These calculated values have been blurred a little, so none is exact

- monoclinic ZrO2 in P21/c, C on O's site next to Ca on Zr's site: approximate HSE06 trap level Et − Ev (-/2-) 3.78 eV
- GaN, substitutional Mn impurity at the Ga site paired with a substitutional P impurity at the N site: approximate HSE06 binding energy Eb (Mn(Ga)^{-} + P(N)^{0} ⇌ (Mn(Ga)–P(N))^{-}, energy cost of separating the pair) -0.11 eV
- alpha-Al2O3 in R-3c, No. 167, substitutional Si impurity at the Al site paired with a substitutional Zr impurity at the Al site: approximate HSE06 binding energy Eb (Si(Al)^{+} + Zr(Al)^{-} ⇌ (Si(Al)–Zr(Al))^{0}, energy cost of separating the pair) 1.91 eV
- 4H-SiC, substitutional Ga impurity at the Si site paired with a substitutional vanadium impurity at the Si site: approximate HSE06 binding energy Eb (Ga(Si)^{-} + vanadium(Si)^{+} ⇌ (Ga(Si)–vanadium(Si))^{0}, energy cost of separating the pair) 0.68 eV
- monoclinic HfO2 in P21/c, No. 14, substitutional Nb impurity at the Hf site paired with an interstitial N atom: approximate HSE06 (remark: Nb_Hf–N_i(-3) can rearrange into a lower defect; Nb_Hf–N_i can rearrange into a lower defect) trap level Et − Ev (3-/4-) 4.61 eV
- α-quartz SiO2 in P3221, No. 154, substitutional C impurity at the O site paired with a substitutional C impurity at the Si site: approximate HSE06 binding energy Eb (C(O)^{2+} + C(Si)^{0} ⇌ (C(O)–C(Si))^{2+}, energy cost of separating the pair) 3.83 eV
- HfSiO4 in I41/amd, Al on Si's site next to interstitial H: approximate HSE06 trap level Et − Ev (+/0) 0.77 eV
- diamond cubic Si in Fd-3m, B on Si's site next to interstitial Na: approximate HSE06 binding energy Eb (B(Si)^{-} + Na(i)^{+} ⇌ (B(Si)–Na(i))^{0}, energy cost of separating the pair) 0.24 eV
- AlN, substitutional Mg impurity at the Al site paired with a substitutional O impurity at the N site: approximate HSE06 binding energy Eb (Mg(Al)^{0} + O(N)^{+} ⇌ (Mg(Al)–O(N))^{+}, energy cost of separating the pair) 0.46 eV
- ZnO, substitutional Al impurity at the Zn site paired with a substitutional Ga impurity at the Zn site: approximate HSE06 binding energy Eb (neutral defects, energy cost of separating the pair) -0.46 eV
- zircon-type ZrSiO4, Ga diffusing interstitially, q=+1: approximate r2SCAN E_mig along [0 0 1] 0.28 eV
- rutile GeO2 in P42/mnm, Ga on Ge's site next to Sb on Ge's site: approximate HSE06 binding energy Eb (Ga(Ge)^{-} + Sb(Ge)^{+} ⇌ (Ga(Ge)–Sb(Ge))^{0}, energy cost of separating the pair) 0.82 eV
- hexagonal BN, substitutional Al impurity at the B site paired with a substitutional Mg impurity at the B site: approximate HSE06 (remark: Al_B–Mg_B(-1) is lower with its parts further apart) binding energy Eb (Al(B)^{0} + Mg(B)^{-} ⇌ (Al(B)–Mg(B))^{-}, energy cost of separating the pair) 0.79 eV
- GaP, substitutional N impurity at the P site paired with a substitutional Te impurity at the P site: approximate HSE06 binding energy Eb (EF at midgap, energy cost of separating the pair) 0.22 eV
- monoclinic Ga2O3, substitutional In impurity at the Ga site paired with a substitutional Li impurity at the Ga site: approximate HSE06 binding energy Eb (In(Ga)^{0} + Li(Ga)^{0} ⇌ (In(Ga)–Li(Ga))^{0}, energy cost of separating the pair) -0.05 eV
- hexagonal La2O3, substitutional Al impurity at the La site paired with a substitutional Y impurity at the La site: approximate HSE06 trap level Et − Ev (0/-) 4.43 eV
- bixbyite In2O3 in Ia-3, Mo on In's site next to Zn on In's site: approximate HSE06 binding energy Eb (Mo(In)^{2+} + Zn(In)^{-} ⇌ (Mo(In)–Zn(In))^{+}, energy cost of separating the pair) 0.88 eV
- InGaZnO4 in P2/m, No. 10, substitutional F impurity at the O site paired with a substitutional N impurity at the O site, alloy with ordered site occupancy: approximate HSE06 trap level Et − Ev (+/0) 1.74 eV
- CdTe in F-43m, Zr migration by the interstitial mechanism, zinc-blende, charge +4: approximate r2SCAN ΔEm for 3D migration 1.44 eV
- β-Si3N4 in P63/m, interstitial O next to interstitial O: approximate HSE06 (remark: O_i–O_i can rearrange into a lower defect) trap depth Ec − Et (-/2-) 3.56 eV